crystal; functional; remark; Ec − EF at the interface [eV]
rhombohedral TlBiTe2(0001) covered by tetragonal Pt2Si(100); ML-r2SCAN+rVV10 with HSE06 band edges; this method failed a lab check; -0.3
tetragonal Ga2Te5(121) covered by NaCl-type TbAs(100); ML-r2SCAN+rVV10 with HSE06 band edges; "this method failed a lab check; 4f levels left out"; 0.7
rhombohedral MgB9N(10-11) covered by rhombohedral perovskite LaCuO3(01-12); ML-r2SCAN+rVV10 with HSE06 band edges; this method failed a lab check; 1.5
Fm-3m ThN(100) on F-43m ZnS(100); ML-r2SCAN+rVV10 with HSE06 band edges; this method failed a lab check; 0.8